Learned estimates of DFT results (not simulated directly):

We ran ML-r2SCAN+rVV10 with HSE06 band edges on an I substitutional on Se in monoclinic BaSe2 (space group C2/c, monoclinic) (remark: further charges may be stable) and found that its (+1/0) donor level above the valence band is 0.88 eV. When a Ti substitutional on Al in triclinic ordered In0.125Al0.875P (space group P-1, triclinic) is calculated with ML-DD-RSH-CAM (remark: further charges may be stable), the (+1/0) donor level above the valence band is 0.90 eV. We ran ML-r2SCAN with HSE06 band edges on Cd on Pb's site in PbTaF7 (space group P21/m) (remark: further charges may be stable) and found that its (+1/0) donor level above the valence band is 1.29 eV. We ran ML-r2SCAN with HSE06 band edges on a F substitutional on O in tetragonal GeO2 (space group P4_2/mnm, tetragonal) (remark: further charges may be stable) and found that its (+1/0) donor level above the valence band is 3.73 eV. We ran ML-HSE06 on an As substitutional on P in monoclinic ordered KIn0.75Al0.25P (space group Pm, monoclinic) (remark: further charges may be stable) and found that its (+1/0) donor level above the valence band is 0.01 eV. We ran ML-r2SCAN with HSE06 band edges on a Mo-on-Bi antisite in monoclinic K5BiMo4O16 (space group C2/c, monoclinic) (remark: further charges may be stable) and found that its (+1/0) donor level above the valence band is 2.74 eV. When a Si substitutional on Ga in rhombohedral Ga2S3 (space group R-3c, rhombohedral) is calculated with ML-HSE06 (remark: further charges may be stable), the (+1/0) donor level above the valence band is 1.57 eV. We ran ML-HSE06 on an As substitutional on Ge in cubic Mg2Ge (space group Fm-3m, cubic) (remark: further charges may be stable) and found that its (+1/0) donor level above the valence band is 0.52 eV. We ran ML-r2SCAN+rVV10 with HSE06 band edges on a Ba substitutional on Au in orthorhombic Au2(SeO3)2(SeO4) (space group Cmc2_1, orthorhombic) (remark: further charges may be stable) and found that its (+1/0) donor level above the valence band is 0.99 eV. When As on Mg's site in MgZnAs2 (space group Pca21) is calculated with ML-HSE06 (remark: further charges may be stable), the (+1/0) donor level above the valence band is 0.61 eV. When an O substitutional on N in hexagonal Al5C3N (space group P6_3/mmc, hexagonal) is calculated with ML-DD-RSH-CAM (remark: further charges may be stable), the (+1/0) donor level above the valence band is 2.65 eV. When a F substitutional on Se in hexagonal ordered W0.875Mo0.125Se2 (space group P-6m2, hexagonal) is calculated with ML-HSE06 (remark: further charges may be stable), the (+1/0) donor level above the valence band is 0.59 eV. When a vacant N site in cubic NiCN2 (space group P-43m, cubic) is calculated with ML-HSE06 (remark: further charges may be stable), the (+1/0) donor level above the valence band is 1.81 eV. When a Zn self-interstitial in rhombohedral ZnMnO3 (space group R3c, rhombohedral) is calculated with ML-HSE06 (remark: further charges may be stable), the (+1/0) donor level above the valence band is 2.40 eV. We ran ML-DD-RSH-CAM on a Si substitutional on Al in monoclinic CaAl2O4 (space group P2_1/m, monoclinic) (remark: further charges may be stable) and found that its (+1/0) donor level above the valence band is 8.01 eV. We ran ML-HSE06 on a Sr substitutional on Ag in monoclinic Cu4Ag2AsPSe8 (space group P2_1/c, monoclinic) (remark: further charges may be stable) and found that its (+1/0) donor level above the valence band is 0.95 eV.